| compound | symmetry | theory | result |
|---|---|---|---|
| NaCu2ScF8 | P4/mcc | ML-r²SCAN+U | predicted direct-gap volume deformation potential aV 0.75 eV |
| Ba6La4Pd5Pt10 | C2/c | ML-r²SCAN+rVV10 | smallest principal plasma frequency 1.55 eV |